{"compound": "Ge2Sb2Te5(0001) [P-3m1]/IrF3(0001) [R-3c] junction", "method": "ML-r2SCAN+rVV10 with HSE06 band edges", "barrier height for holes going from Ge2Sb2Te5 to IrF3 [eV]": 0.77}
{"compound": "LaCuO2(01-12) [R-3m]/LiAlSi(110) [F-43m] junction", "method": "ML-r2SCAN+rVV10 with HSE06 band edges", "barrier height for holes going from LaCuO2 to LiAlSi [eV]": -2.56}
{"compound": "InSe(0001) [P63/mmc]/CdTe(110) [F-43m] junction", "method": "ML-r2SCAN+rVV10 with HSE06 band edges", "barrier height for holes going from InSe to CdTe [eV]": -0.23}
{"compound": "Rh2O3(100) [Pbcn]/InN(10-10) [P63mc] junction", "method": "ML-r2SCAN+rVV10 with HSE06 band edges", "barrier height for holes going from Rh2O3 to InN [eV]": -0.10}
{"compound": "YF3(101) [Pnma]/AlAs(110) [F-43m] junction", "method": "ML-r2SCAN+rVV10 with HSE06 band edges", "barrier height for holes going from YF3 to AlAs [eV]": -6.34}
{"compound": "RbH(100) [Fm-3m]/RbF(100) [Fm-3m] junction", "method": "ML-r2SCAN+rVV10 with HSE06 band edges", "barrier height for holes going from RbH to RbF [eV]": 3.70}
{"compound": "CdBr2(0001) [P63mc]/Al5C3N(0001) [P63/mmc] junction", "method": "ML-r2SCAN+rVV10 with HSE06 band edges", "barrier height for holes going from CdBr2 to Al5C3N [eV]": -3.09}
{"compound": "Sb2TeSe2(0001) [R3m]/SiO2(001) [P41212] junction", "method": "ML-r2SCAN+rVV10 with HSE06 band edges", "barrier height for holes going from Sb2TeSe2 to SiO2 [eV]": 3.66}
{"compound": "SnF4(001) [I4/mmm]/ZnSb(010) [Pbca] junction", "method": "ML-r2SCAN+rVV10 with HSE06 band edges", "barrier height for holes going from SnF4 to ZnSb [eV]": -5.46}
{"compound": "As2O5(100) [P212121]/Si3N4(10-10) [P63/m] junction", "method": "ML-r2SCAN+rVV10 with HSE06 band edges", "barrier height for holes going from As2O5 to Si3N4 [eV]": -1.83}
{"compound": "LiZnN(110) [F-43m]/BiOF(001) [P4/nmm] junction", "method": "ML-r2SCAN+rVV10 with HSE06 band edges", "barrier height for holes going from LiZnN to BiOF [eV]": 3.16}
{"compound": "CaZnF4(001) [I41/a]/Ge(100) [Fd-3m] junction, lattice match 2", "method": "ML-r2SCAN+rVV10 with HSE06 band edges", "barrier height for holes going from CaZnF4 to Ge [eV]": -6.25}
{"compound": "BeTe(100) [F-43m]/La2O3(0001) [P-3m1] junction", "method": "ML-r2SCAN+rVV10 with HSE06 band edges", "barrier height for holes going from BeTe to La2O3 [eV]": 2.66}
{"compound": "InBr(010) [Cmcm]/YOF(0001) [R-3m] junction, lattice match 3", "method": "ML-r2SCAN+rVV10 with HSE06 band edges", "barrier height for holes going from InBr to YOF [eV]": 3.02}
{"compound": "R-3 BaSnF6(10-10) on Fm-3m KCl(100)", "method": "ML-r2SCAN+rVV10 with HSE06 band edges", "barrier height for holes going from BaSnF6 to KCl [eV]": -3.36}
{"compound": "CaCd2As2(0001) [P-3m1]/PbTe(110) [Fm-3m] junction, lattice match 2", "method": "ML-r2SCAN+rVV10 with HSE06 band edges", "barrier height for holes going from CaCd2As2 to PbTe [eV]": 0.48}
{"compound": "Ba2ZrS4(001) [I4/mmm]/SiC2N4(111) [Pn-3m] junction", "method": "ML-r2SCAN+rVV10 with HSE06 band edges", "barrier height for holes going from Ba2ZrS4 to SiC2N4 [eV]": 0.91}
{"compound": "ScBO3(10-11) [R-3c]/ZrOS(110) [P213] junction", "method": "ML-r2SCAN+rVV10 with HSE06 band edges", "barrier height for holes going from ScBO3 to ZrOS [eV]": -1.81}
{"compound": "RuSe2(100) [Pa-3]/CuInSe2(110) [I-42d] junction, lattice match 2", "method": "ML-r2SCAN+rVV10 with HSE06 band edges", "barrier height for holes going from RuSe2 to CuInSe2 [eV]": -0.48}
{"compound": "Cu2CdSiSe4(010) [Pmn21]/AgCuS(100) [Cmcm] junction", "method": "ML-r2SCAN+rVV10 with HSE06 band edges", "barrier height for holes going from Cu2CdSiSe4 to AgCuS [eV]": -0.56}
{"compound": "CaSnO3(010) [Pnma]/DyNiSb(110) [F-43m] junction", "method": "ML-r2SCAN+rVV10 with HSE06 band edges", "remark": "4f levels left out", "barrier height for holes going from CaSnO3 to DyNiSb [eV]": -3.62}
{"compound": "Ba3TiS5(001) [I4/mcm]/ZnSnAs2(100) [I-42d] junction", "method": "ML-r2SCAN+rVV10 with HSE06 band edges", "barrier height for holes going from Ba3TiS5 to ZnSnAs2 [eV]": -0.76}
{"compound": "Al4CO4(010) [Cmc21]/Ba2ZnO3(001) [C2/c] junction, lattice match 2", "method": "ML-r2SCAN+rVV10 with HSE06 band edges", "barrier height for holes going from Al4CO4 to Ba2ZnO3 [eV]": -0.66}
{"compound": "Cs2SnCl6(100) [Fm-3m]/Sb2S3(100) [Pnma] junction", "method": "ML-r2SCAN+rVV10 with HSE06 band edges", "barrier height for holes going from Cs2SnCl6 to Sb2S3 [eV]": -1.39}
{"compound": "ZnO(11-20) [P63mc]/LiC(101) [Immm] junction", "method": "ML-r2SCAN+rVV10 with HSE06 band edges", "barrier height for holes going from ZnO to LiC [eV]": 0.69}
{"compound": "CrGeTe3(0001) [R-3]/AgBO2(101) [I-42d] junction", "method": "ML-r2SCAN+rVV10 with HSE06 band edges", "barrier height for holes going from CrGeTe3 to AgBO2 [eV]": 0.79}
{"compound": "OsAl2(101) [I4/mmm]/InSb(110) [F-43m] junction", "method": "ML-r2SCAN+rVV10 with HSE06 band edges", "barrier height for holes going from OsAl2 to InSb [eV]": 0.21}
{"compound": "R-3m KNdS2(10-14) on Fm-3m CdF2(110)", "method": "ML-r2SCAN+rVV10 with HSE06 band edges", "remark": "4f levels left out", "barrier height for holes going from KNdS2 to CdF2 [eV]": 3.70}
{"compound": "BeO(10-10) [P63mc]/Pb2ZrTiO6(100) [I4mm] [perovskite (110)] junction", "method": "ML-r2SCAN+rVV10 with HSE06 band edges", "barrier height for holes going from BeO to Pb2ZrTiO6 [eV]": -1.14}
{"compound": "CdS(10-10) [P63mc]/Si(100) [Fd-3m] junction", "method": "ML-r2SCAN+rVV10 with HSE06 band edges", "barrier height for holes going from CdS to Si [eV]": -1.35}
{"compound": "SiS2(010) [Ibam]/Al2O3(100) [C2/m] junction", "method": "ML-r2SCAN+rVV10 with HSE06 band edges", "barrier height for holes going from SiS2 to Al2O3 [eV]": 0.85}
{"compound": "HgI2(001) [P42/nmc]/RbErS2(0001) [R-3m] junction, lattice match 2", "method": "ML-r2SCAN+rVV10 with HSE06 band edges", "remark": "4f levels left out", "barrier height for holes going from HgI2 to RbErS2 [eV]": -1.60}